A fitted model's guesses for materials that may not exist

At the ML-r2SCAN meta-GGA level, CaMg7AlIn6 (P-3m1) shows a −Re(ε)/Im(ε) at a wavelength of 633 nm of 1.23. At the ML-r2SCAN meta-GGA level, Y2Pd3Ga6 (P-1) shows a −Re(ε)/Im(ε) at a wavelength of 633 nm of 0.29. At the ML-r2SCAN meta-GGA level, V3Mn2Al3 (Immm) shows a −Re(ε)/Im(ε) at a wavelength of 633 nm of 0.00. According to ML-r2SCAN meta-GGA, LaVAl2 (Cmcm) has a −Re(ε)/Im(ε) at a wavelength of 633 nm of 0.03. According to ML-r2SCAN meta-GGA, InGa3 (P2_1/m) has a −Re(ε)/Im(ε) at a wavelength of 633 nm of 1.20. At the ML-r2SCAN meta-GGA level, CuAg2Zn3 (P4/mmm) shows a −Re(ε)/Im(ε) at a wavelength of 633 nm of 3.78. According to ML-r2SCAN meta-GGA, Hf2Ga2Pt (I4/mmm) has a −Re(ε)/Im(ε) at a wavelength of 633 nm of 0.02. According to ML-r2SCAN meta-GGA, Sr2Sc3CuGe4 (P-4m2) has a −Re(ε)/Im(ε) at a wavelength of 633 nm of 0.01. According to ML-r²SCAN+rVV10, Y4Te3As (Cmmm) has a −Re(ε)/Im(ε) at a wavelength of 633 nm of 0.04. At the ML-r2SCAN meta-GGA level, Ni7Au3Sn (P3m1) shows a −Re(ε)/Im(ε) at a wavelength of 633 nm of 0.51. At the ML-r2SCAN meta-GGA level, Sr2CuAu7 (P3m1) shows a −Re(ε)/Im(ε) at a wavelength of 633 nm of 0.53. According to ML-r2SCAN meta-GGA, YAl2Ni3IrRu (P21/m) has a −Re(ε)/Im(ε) at a wavelength of 633 nm of 0.19. According to ML-r2SCAN meta-GGA, Rb2Li2P (P-3m1) has a −Re(ε)/Im(ε) at a wavelength of 633 nm of 0.00. At the ML-r2SCAN meta-GGA level, Ti2S (Cmcm) shows a −Re(ε)/Im(ε) at a wavelength of 633 nm of 0.04. At the ML-r2SCAN meta-GGA level, LaSnGeSbPd16Rh (P3m1) shows a −Re(ε)/Im(ε) at a wavelength of 633 nm of 0.18. At the ML-r2SCAN meta-GGA level, Ba2Cu4SnGe3 (P-4m2) shows a −Re(ε)/Im(ε) at a wavelength of 633 nm of 0.55.